Learned estimates of DFT results for materials that may not exist (not calculations)

Calculations on the (100) facet of tetragonal Pt₂NiNb (space group I4/mmm) with ML-BEEF-vdW, on RPBE's structures yield an E_ads(S) from BEEF-vdW of -2.3 eV.
Calculations on the (104) facet of tetragonal TaTiN (space group P4/nmm) with an ML model of the study of adsorption in HSE06+D4 (starting from r2SCAN's structures) yield a COOH adsorption energy (HSE06+D4) of -3.0 eV.
With ML-BEEF-vdW, on RPBE's structures, we obtain for the (001) facet of tetragonal Co₇Mn₁₂Eu₆Si₇ (space group I4/mmm) an E_ads(H) from BEEF-vdW of -0.3 eV.
Calculations on the (010) facet of orthorhombic In₃Ag₂ (space group Cmce) with ML-r2SCAN yield an E_ad of S using r²SCAN of -0.8 eV.